Properties predicted by machine learning for materials that may not exist:

According to ML-HSE06, a Se-on-As substitution in Ge₆As (space group R3̄m) (remark: further charges may be stable) has a trap level Et − Ev (+/0) of 0.61 eV.
According to ML-r2SCAN, InSn2P (space group Pmn21) has a r2SCAN electronic dielectric constant of 15.0.
At the ML-HSE06+SOC level, the InₓAl₁₋ₓAs (x = 0.875)/In₀.₁₈₇₅Al₀.₈₁₂₅As₀.₉₃₇₅P₀.₀₆₂₅ interface on GaAs(001) (remark: this method failed a lab check) shows a valence band lineup (In₀.₈₇₅Al₀.₁₂₅As measured from In₀.₁₈₇₅Al₀.₈₁₂₅As₀.₉₃₇₅P₀.₀₆₂₅) of 0.63 eV.
At the ML-r2SCAN+rVV10 with HSE06 band edges level, P63/mmc PdTe(10-10) on Ia-3 Dy2O3(110) (remark: this method failed a lab check; 4f levels left out) shows a barrier height ΦBn of 2.84 eV.
According to an ML model of a dielectric-dependent hybrid+SOC, YAlO3/LaAlO3 on LaGaO3(001) (remark: this method failed a lab check) has a conduction band lineup (LaAlO₃ measured from YAlO₃) of -1.41 eV.
According to ML-r2SCAN, K2ZnSi (space group Cmcm) has a predicted band gap of 0.52 eV.
At the ML-r2SCAN level, Au₃Pt₂ (space group P6̄m2) shows a predicted band gap of 0.00 eV.
According to ML-r2SCAN+rVV10, amorphous Ti56Zr35Hf9 oxide (remark: a learned potential made the glass) has an elastic modulus of 132 GPa.
At the ML-r2SCAN+rVV10 level, Al₇P₅Se₃ (space group P3m1) shows a me* of 0.44 mₑ.
At the ML-r2SCAN level, LaYMgO₄ (space group P4̄2c) shows a static εr of 24.8.
At the ML-r2SCAN level, amorphous SiO2/HfO2 with an oxide layer of 50% Cs and 50% Na (remark: a learned potential made the glass; this method failed a lab check; the HfO2 is largely crystalline) shows a shift in threshold voltage of -2.055 V.
At the ML-r2SCAN+rVV10 with HSE06 band edges level, Hf(0001) on SiO2(0001) (quartz structure) shows a barrier height ΦBn of 2.19 eV.
At the ML-r2SCAN level, CuZn₇ (space group P6̄m2) shows a formation energy from the elements of -0.04 eV atom⁻¹.
At the ML-r2SCAN+rVV10 level, KCuMgTe₂ (space group P3m1) shows a hole eff. mass of 0.66 mₑ.
According to an ML model of the study of adsorption in HSE06 (starting from r2SCAN's structures), the Hf₂NiSn₂(010) surface (space group C2/m) has a HSE06-calculated oxygen adsorption energy ΔE_O of -2.74 eV.
According to ML-r2SCAN+rVV10 with HSE06 band edges, Pbcm TlF(100) deposited on P4/nmm LaOBr(001) has a valence band lineup (TlF measured from LaOBr) of 1.56 eV.